Estimates, from a fitted model

ML-estimated atomic volume [Å³]
Bi0.19Cu0.81La0.5Mn0.5O3.09 | 11.1
Mo$_2$PbRb$_2$O$_8$ (R-3m) | 17.8
GeSbS2Cl | 26
Rb3LiBe2F8 | 15.2
IrGd | 20
FeGeLi (F-43m) | 14.1
CrKC$_4$O$_8$ (Cmcm) | 14.0
Rb2LiBAs2O8 | 14.9
O2NaSeCl2F | 20
Ni$_2$GaAlO$_5$ | 9.6
AlAsI$_6$ | 42
Ag$_2$CdSiS$_4$ | 22
NdSi6N9 (Cmcm, no. 63) | 11.4
H3AsBr2C3N | 16.6
PH$_{10}$SeN$_3$O$_2$ | 10.1
HfSiS$_{0.3}$O$_{0.7}$ | 14.4
ZnSrTe$_2$O$_7$ | 13.5
K$_2$As | 34
CrH4I4F2 | 22
Pd$_2$MoN$_5$ | 12.7
BaH$_8$Cl$_2$O$_4$ (P2$_1$/c) | 12.1
BBa$_6$BrSe$_7$ | 33
AgGaI$_4$ | 39
CoLa$_2$NaCSO$_6$ | 14.2
Ho$_{0.3}$Er$_{1.7}$Au$_5$F$_{21}$ | 15.3
KNaH6SeO6 (P31c) | 11.2
Ta$_{0.94}$V$_{0.06}$SiIr | 14.8
W$_2$Cs$_3$Br$_9$ | 33
Cd4Zn2O7 | 13.2
CuRbTe$_4$ | 33
InH$_6$I$_3$O$_3$ | 18.4
Cu2MgGeSe4 | 23